Estimates, from a fitted model

Cmce As0.29P0.71 features an ML-estimated formation enthalpy of -0.04 eV/atom.
The accepted ML-estimated formation enthalpy of Co3As is -0.21 eV/atom.
This thesis concerns Mo3CoMgO8, which has an ML-estimated atomic volume of 10.97 Å³ per atom.
ML-estimated Young's modulus [Sc0.17Yb1.83Si2O7] = 202 gigapascals
props['Al0.52Ga0.48N']['ML-estimated C_33'] = '449 GPa'
Input parameters for Fe3Cr3As4O22: ML-estimated band gap = 2.32 electron volts
Here, Na0.95Li0.05Ag2 has an ML-estimated mean atomic volume of 20.7 Å³.
Key facts about In2Nb3Zr2N3
• ML-estimated Young's modulus: 261 GPa